crystal  symmetry  system  functional  remark  result
RbNaB2P2O9  C2/m, no. 12  -  ML-r2SCAN  -  average linear thermal expansion coefficient at 300 K 14 10⁻⁶/K
Pt2Ga  Pmma, no. 51  -  ML-r2SCAN  -  K_0 217 GPa
MnCoSb  Fm-3m  -  ML-PBEsol  -  K_0 140 GPa
amorphous Al0.6Ti0.4O1.7/4H-SiC interface  -  -  ML-r2SCAN with hybrid band edges  a learned potential made the glass; this method failed a lab check  conduction-band offset ΔE_c (Al0.6Ti0.4O1.7 relative to 4H-SiC) 0.1 eV
RbBePO4  P2_1/m, no. 11  -  ML-r2SCAN  -  m_h 5 m₀
Ba5HfTaNbO12  P-31c, no. 163  -  ML-r2SCAN  -  m_h 4 m₀
FrLi5(BO3)2  C2/c  -  ML-r2SCAN  -  estimated E_g 4.9 eV
CaCuN  P6_3/mmc, no. 194  -  ML-r2SCAN  -  shear modulus G 63 GPa
YPdCu4  F-43m, no. 216  -  ML-r2SCAN  -  shear modulus G 46 GPa
Fr2CaCdF6  Fm-3m, no. 225  -  ML-r2SCAN, quasi-harmonic to first order  -  r2SCAN-calculated average linear thermal expansivity at T = 300 K 17 10⁻⁶/K
ordered Ba0.6Ca0.4Ni2As2 (101)  Pnma, no. 62  -  ML-r2SCAN  -  specific surface energy 0.7 J/m2
Zr6ZnGa  Fm-3m  (100) surface  ML-r2SCAN  -  specific surface energy 1.7 J/m2
CO2  P4_2/mnm, no. 136  carbon vacancy defect  ML-r2SCAN with HSE06 band edges  further charges may be stable  (0/+1) CTL above the VBM 1.8 eV
monolayer SnS2 in contact with Zn(10-10)  -  -  ML-r2SCAN+rVV10  -  unrelaxed work of adhesion 0.5 J/m2
a-Al–Ba–Zr–O (33.7 at.% Al, 3.6 at.% Ba, 2.8 at.% Zr and 59.8 at.% O)  -  -  ML-r2SCAN+rVV10  a learned potential made the glass  formation energy -3.3 eV/atom
CsRb2BSe3  Pmmn, no. 59  -  ML-r2SCAN+rVV10  -  m_h 1.6 m₀
crystalline Mo3AlN4 on an amorphous HfO2 substrate  -  -  ML-r2SCAN  a learned potential made the glass; this method failed a lab check  eWF 3.8 eV
SrMg2Sb2(0001)/Ga2AsP(001) [zincblende (100)]  -  -  ML-r2SCAN+rVV10 with HSE06 band edges  -  valence-band edge of SrMg2Sb2 above that of Ga2AsP 0.0 eV
Na2InCrSe4  P2/m, no. 10  -  ML-r2SCAN+rVV10  -  m_h 0.9 m₀
SrMgAsI  R-3m  -  ML-r2SCAN+rVV10  without LO-TO splitting  highest phonon wavenumber at q = 0 (without LO–TO splitting) 275 cm⁻¹
GaZn (100)  Pm-3m, no. 221  -  ML-r2SCAN  -  specific surface energy 0.6 J/m2
FeP3  P-1, no. 2  P/Fe site exchange, charge: 0  ML-r2SCAN+rVV10  -  site-exchange energy for two neighboring atoms 3.8 eV
CdSe (100)  F-43m, no. 216  from the bulk band edges  ML-HSE06  -  valence band maximum below the vacuum level 5.9 eV
CeGa15Co3O25  R3, no. 146  -  ML-HSE06  -  estimated E_g 1.5 eV